Estimated by a model fitted to DFT

Q: What does ML-predicted r2SCAN+rVV10 give for P4/mmm NbRu(110) on I4/mmm Ba2HfS4(001) (remark: this method failed a lab check: work of separation)?
A: The separation work is 1.53 J m-2.

Q: What does ML-predicted r2SCAN+rVV10 give for P-3m1 Sc2C(0001) on Pm-3m FeCo(110)?
A: The separation work is 3.62 J m-2.

Task: estimate the ML-predicted r2SCAN+rVV10 result for the LiCl(110)/Cu(001) interface (remark: this method failed a lab check: a work of adhesion's change between two substrates).
Answer: ideal work of separation (W_sep) 0.56 J m-2

Q: What does ML-predicted r2SCAN+rVV10 give for Fm-3m Pt(110) on I4/mcm Ta2B(001)?
A: The separation work is 5.96 J m-2.

Q: What does ML-predicted r2SCAN+rVV10 give for P-3m1 TiS2(0001) on 6H SiC(0001)B?
A: The separation work is 1.13 J m-2.

Q: What does ML-predicted r2SCAN+rVV10 give for P4/nmm TaMoN(001) on Fd-3m ZnFe2O4(100) (remark: this method failed a lab check: work of separation)?
A: The separation work is 2.58 J m-2.

Q: What does ML-predicted r2SCAN+rVV10 give for monoclinic TiO(201)/monoclinic Nb2Se3(10-1)?
A: The separation work is 1.52 J m-2.

Task: estimate the ML-predicted r2SCAN+rVV10 result for orthorhombic Sr2Ta2O7(010)/spinel Co3O4(110).
Answer: separation work 1.32 J m-2